Machine-learning estimates, not calculations

Q: What does ML-r2SCAN+rVV10 give for gold(111) on a tetragonal hafnium oxide (100) substrate (remark: this method failed a lab check: work of separation)?
A: The work of separation is 0.9 J/m².

Task: estimate the ML-r2SCAN+rVV10 result for Y3Ge4(001) on a Ca2PI(0001) substrate (remark: this method failed a lab check: work of separation).
Answer: work of separation 0.4 J/m²

Q: What does ML-r2SCAN+rVV10 give for TaNi3(001) on a silver thioarsenate (010) substrate (remark: this method failed a lab check: work of separation)?
A: The work of separation is 2.2 J/m².

Task: estimate the ML-r2SCAN+rVV10 result for P63/mmc Zn(0001) on Fm-3m Ca(100).
Answer: work of separation 1.5 J/m²

Task: estimate the ML-r2SCAN+rVV10 result for tantalum pentoxide (100) on a sodium phosphide (0001) substrate.
Answer: work of separation 0.8 J/m²

Q: What does ML-r2SCAN+rVV10 give for lithium(110) on an yttrium phosphide (100) substrate?
A: The work of separation is 1.1 J/m².

Q: What does ML-r2SCAN+rVV10 give for Mg(0001) on VN(110) (rock salt structure) (remark: this method has passed no lab check, and failed one on pairs that react)?
A: The work of separation is 2.4 J/m².

Q: What does ML-r2SCAN+rVV10 give for Pmc21 AlGaN2(100) [wurtzite (11-20)] on P63/mmc Zr2N2S(0001)?
A: The work of separation is 2 J/m².